Estimated by a model fitted to DFT

* diamond cubic silicon, Ti–Ge complex (Ti(Si)–Ge(Si)): estimated hybrid DFT (HSE06) Eb (Ge(Si)[0] + Ti(Si)[0] ⇌ (Ge(Si)-Ti(Si))[0], > 0 is attractive) 0.08 eV
* hafnium silicate (I41/amd, #141), vanadium in an interstitial position complexed with a Mo-for-Hf substitution: ML-hybrid DFT (HSE06) Eb (Mo(Hf)[+2] + vanadium(i)[+3] ⇌ (Mo(Hf)-vanadium(i))[+5], > 0 is attractive) -1.89 eV
* beta-gallium oxide (C2/m, #12), H–C complex (H(i)–C(i)): estimated hybrid DFT (HSE06) (remark: shallow levels aren't counted) (+2/+1) double donor level above the valence band 2.47 eV
* wurtzite gallium nitride, Na–C complex (Na(Ga)–C(Ga)): ML-predicted hybrid DFT (HSE06) Eb (Fermi level at the conduction band minimum, > 0 is attractive) 1.67 eV
* bixbyite indium oxide, Ga–Be complex (Ga(O)–Be(In)): ML-hybrid DFT (HSE06) Eb (Be(In)[-1] + Ga(O)[+3] ⇌ (Be(In)-Ga(O))[+2], > 0 is attractive) 3.02 eV
* rutile tin dioxide (P42/mnm, #136), Ge–Ca complex (Ge(Sn)–Ca(Sn)): surrogate hybrid DFT (HSE06) Eb (Ca(Sn)[-1] + Ge(Sn)[0] ⇌ (Ca(Sn)-Ge(Sn))[-1], > 0 is attractive) 0.52 eV
* zincblende gallium antimonide (F-43m, #216), O–vacancy complex (O(i)–V(Ga)): estimated hybrid DFT (HSE06) Eb (V(Ga)[-3] + O(i)[0] ⇌ (V(Ga)-O(i))[-3], > 0 is attractive) 0.24 eV
* wurtzite aluminum nitride (P63mc, #186), O–B complex (O(N)–B(Al)): ML-hybrid DFT (HSE06) Eb (B(Al)[0] + O(N)[-1] ⇌ (B(Al)-O(N))[-1], > 0 is attractive) 0.9 eV
* monoclinic hafnium oxide, Y–P complex (Y(Hf)–P(Hf)): surrogate hybrid DFT (HSE06) Eb (P(Hf)[-1] + Y(Hf)[-1] ⇌ (P(Hf)-Y(Hf))[-2], > 0 is attractive) 0.08 eV
* BN (F-43m), Al on B's site next to interstitial Cr: ML-hybrid DFT (HSE06) Eb (Al(B)[0] + Cr(i)[+1] ⇌ (Al(B)-Cr(i))[+1], > 0 is attractive) 0.24 eV
* rhombohedral lanthanum aluminate, Mg–Li complex (Mg(Al)–Li(La)): ML-predicted hybrid DFT (HSE06) Eb (Li(La)[-2] + Mg(Al)[-1] ⇌ (Li(La)-Mg(Al))[-3], > 0 is attractive) -0.09 eV
* baddeleyite (zirconia), vacancy–Sc complex (V(Zr)–Sc(Zr)): surrogate hybrid DFT (HSE06) Eb (Fermi level at the conduction band minimum, > 0 is attractive) -0.57 eV
* ceria (CeO2) (Fm-3m, #225), C–As complex (C(O)–As(Ce)): ML-predicted hybrid DFT (HSE06) (remark: shallow levels aren't counted) (-1/-2) double acceptor level above the valence band 3.2 eV
* beta-silicon nitride (P63/m, #176), H–Cr complex (H(i)–Cr(i)): ML-estimated hybrid DFT (HSE06) (remark: shallow levels aren't counted) (+1/0) donor level below the conduction band 3.11 eV
* disilicon dinitride oxide (Cmc21, #36), vacancy–Li complex (V(O)–Li(Si)): ML-estimated hybrid DFT (HSE06) (remark: shallow levels aren't counted) (-2/-3) triple acceptor level above the valence band 4.45 eV
* YF3 (Pnma), S migration by the interstitial mechanism, orthorhombic, charge +2: estimated DFT (r2SCAN) migration barrier 1.17 eV
* zirconium silicate (I41/amd, #141), La–Fe complex (La(Si)–Fe(Zr)): ML-estimated hybrid DFT (HSE06) Eb (Fe(Zr)[-2] + La(Si)[-1] ⇌ (Fe(Zr)-La(Si))[-3], > 0 is attractive) -0.25 eV
* zincblende SiGe, vacancy–Y complex (V(Ge)–Y(Ge)), an ordered alloy: estimated hybrid DFT (HSE06) (remark: shallow levels aren't counted) (0/-1) acceptor level above the valence band 0.44 eV
* C-type scandium oxide, F–Mg complex (F(i)–Mg(Sc)): ML-predicted hybrid DFT (HSE06) (remark: shallow levels aren't counted) (-1/-2) double acceptor level above the valence band 1.68 eV
* hexagonal La2O3 (P-3m1), N on O's site next to interstitial Ni: surrogate hybrid DFT (HSE06) (remark: shallow levels aren't counted) (0/-1) acceptor level above the valence band 3.12 eV
* alpha-Al2O3 (R-3c), S on O's site next to Si on Al's site: ML-hybrid DFT (HSE06) Eb (S(O)[+4] + Si(Al)[+1] ⇌ (S(O)-Si(Al))[+5], > 0 is attractive) -1.25 eV
* zincblende zinc selenide (F-43m, #216), V(Zn)-mediated La(Zn) diffusion, -1 charge state: surrogate DFT (r2SCAN) migration barrier 1.82 eV
* cuprous oxide (Pn-3m, #224), vacancy–I complex (V(Cu)–I(O)): ML-hybrid DFT (HSE06) Eb (neutral pair from neutral constituents, > 0 is attractive) 3.66 eV
* α-quartz silica, Cu–Al complex (Cu(Si)–Al(Si)): ML-predicted hybrid DFT (HSE06) Eb (Al(Si)[-1] + Cu(Si)[-1] ⇌ (Al(Si)-Cu(Si))[-2], > 0 is attractive) -0.19 eV
* cubic BAs, zinc-for-boron substitution adjacent to an arsenic-on-boron antisite: surrogate hybrid DFT (HSE06) (remark: shallow levels aren't counted) (0/-1) acceptor level below the conduction band 0.17 eV
* zincblende zinc telluride (F-43m, #216), interstitial C diffusion, neutral: surrogate DFT (r2SCAN) migration barrier 0.59 eV
* TiN (titanium(III) nitride), Au–vacancy pair moving on the N sublattice: ML-predicted DFT (r2SCAN) migration barrier 4.07 eV
* 2H-molybdenum disulfide (P63/mmc, #194), Li–H complex (Li(i)–H(i)): estimated hybrid DFT (HSE06) Eb (neutral pair from neutral constituents, > 0 is attractive) 1.17 eV
* wurtzite zinc oxide (P63mc, #186), Nb–N complex (Nb(Zn)–N(O)): surrogate hybrid DFT (HSE06) (remark: shallow levels aren't counted) (+2/+1) double donor level below the conduction band 0.4 eV
* alpha-SnO (P4/nmm), As on O's site next to N on O's site: ML-predicted hybrid DFT (HSE06) Eb (neutral pair from neutral constituents, > 0 is attractive) 0.57 eV
* diamond-cubic germanium (Fd-3m, #227), interstitial Ru diffusion, +2 charge state: estimated hybrid DFT (HSE06) migration barrier 0.96 eV
* zinc-blende GaAs (F-43m), Ti on Ga's site next to a vacancy of Ga: estimated hybrid DFT (HSE06) Eb (neutral pair from neutral constituents, > 0 is attractive) 0.95 eV